Rough figures, taken from calculations and perturbed at random

Q: What does approximate HSE06 give for the Cu_Ga-Te_As complex in zinc-blende GaAs?
A: The transition level below conduction band (0/-1) is 1.41 eV.

Task: estimate the approximate HSE06 result for a single Mn atom replacing Ga as a nearest neighbour of the N vacancy in wurtzite GaN.
Answer: complex binding energy for total charge +3 0.23 eV

Task: estimate the approximate HSE06 result for a single Li atom replacing Al directly beside a single Li atom replacing Al in wurtzite AlN (remark: Li_Al–Li_Al can rearrange into a lower defect).
Answer: location of ε(-1/-2) above the valence band edge 2.04 eV

Task: estimate the approximate HSE06 result for a single N atom replacing O directly beside one Al atom in place of a host Zr atom in monoclinic ZrO2 (space group P21/c).
Answer: pair binding energy (Al_Zr(-1) + N_O(-1) → Al_Zr–N_O(-2)) -0.02 eV

Task: estimate the approximate HSE06 result for a single Ta atom replacing Hf and Y occupying one Hf site side by side in HfO2 (space group Pca21).
Answer: fixed-charge binding energy for Ta_Hf(+1) + Y_Hf(0) → Ta_Hf–Y_Hf(+1) 0.44 eV

Task: estimate the approximate HSE06 result for the O vacancy beside a Mg atom occupying a Ga site in monoclinic Ga2O3.
Answer: +1/-1 ionization level above the VBM 2.83 eV

Q: What does approximate HSE06 give for the Si_Hf substitutional defect immediately neighbouring F substituting for O in Hf0.5Zr0.5O2 in hafnia's polar orthorhombic form, with Hf and Zr in alternate (001) planes (remark: some electrons of F_O–Si_Hf(-2) may be the host's own)?
A: The transition level above valence band (-1/-2) is 5.16 eV.

Task: estimate the approximate HSE06 result for P substituting for In paired with substitutional Zn on the In sublattice in zinc-blende InP.
Answer: energy released by the reaction P_In(0) + Zn_In(-1) → P_In–Zn_In(-1) -0.32 eV

Task: estimate the approximate HSE06 result for a nearest-neighbor pair of an oxygen atom at an interstitial site and a boron atom occupying a carbon site in 4H-SiC.
Answer: energy of the +1/-1 transition above the valence band top 1.55 eV

Task: estimate the approximate HSE06 result for Na on Cu's site next to interstitial H in cuprite Cu2O.
Answer: transition level above valence band (+1/0) 1.07 eV

Task: estimate the approximate r2SCAN result for Ru_Zr bound to a nearest-neighbour Zr vacancy in ZrN (space group Fm-3m) (rock-salt) (remark: The lowest form has the vacancy as far from the guest as the definition allows, so they may repel, and be kept together only by the definition).
Answer: energy barrier for diffusion (excluding formation) (in all three dimensions) 2.95 eV

Task: estimate the approximate HSE06 result for Sn substituting for Ga directly beside the N_O substitutional defect in crystalline InGaZnO4, with Ga and Zn ordered in rows.
Answer: binding energy for all-neutral constituents 1.78 eV

Task: estimate the approximate HSE06 result for Si occupying one Al site and the Ca_Al substitutional defect on neighbouring sites in α-Al2O3.
Answer: thermodynamic charge transition level (+2/+1) from the valence band 0.05 eV

Q: What does approximate r2SCAN give for N migration by the interstitial mechanism in Cu (space group Fm-3m) (fcc)?
A: The migration barrier (in all three dimensions) is 0.91 eV.

Q: What does approximate HSE06 give for Zn migration by the interstitial mechanism in BN (space group P63/mmc) (hexagonal, charge +2)?
A: The hopping barrier for long-range diffusion (within the (0 0 1) plane) is 0 eV.